Estimated by a model fitted to DFT

Ru(0001) (P63/mmc) on In(110) (I4/mmm) by ML-r²SCAN+rVV10 => work of separation 2.89 J/m^2
Pnna GeAsSe(001) on Fm-3m SrSe(100) by ML-r²SCAN+rVV10 => work of separation 0.3 J/m^2
Pm-3m RuAl(110) on P63/mmc AuSn(10-10) by ML-r²SCAN+rVV10 => work of separation 2.39 J/m^2
BP(110) (F-43m) on Cs2HgO2(001) (I4/mmm) by ML-r²SCAN+rVV10 => work of separation 0.4 J/m^2
LaZn5(11-21) (P6/mmm) on Ca3SnO(100) (Pm-3m) by ML-r²SCAN+rVV10 (remark: this method failed a lab check: work of separation) => work of separation 1.15 J/m^2
Pb(100) (Fm-3m) on Sb2S3(101) (Pnma) by ML-r²SCAN+rVV10 (remark: this method failed a lab check: work of separation) => work of separation 0.45 J/m^2
ZrSiO4(110) (I41/amd) on Li2CN2(101) (I4/mmm) by ML-r²SCAN+rVV10 => work of separation 0.71 J/m^2
TaGe2(10-10) (P6222) on Ni3B(010) (Pnma) by ML-r²SCAN+rVV10 => work of separation 4.35 J/m^2